ML estimates for possibly hypothetical materials (not calculations):

Q: What does ML-r²SCAN give for Y2Zr3ZnSb3Os (P4mm)?
A: The E_f is -0.78 eV/atom.